Machine-learning estimates, not calculations

4H-SiC, 1NN complex of one In atom in place of a host C atom with Au on the C sublattice by ML-estimated HSE06 → binding energy associated with Au_C(+1) + In_C(+1) → Au_C–In_C(+2) 0.92 eV